| Formula | Symmetry | Functional | Predicted direct band gap with SOC [eV] |
|---|---|---|---|
| monoclinic Cd2MgAsI3 | Pm | ML-r²SCAN+rVV10 | 1.6 |
| SrSnCl4 | C2/m | ML-hybrid DFT (HSE06) | 3.9 |
| monoclinic SrYLiTe3 | C2 | ML-hybrid DFT (HSE06) | 2.0 |
| monoclinic Ca2WO3F4 | Cc | ML-DFT (r2SCAN) | 4.3 |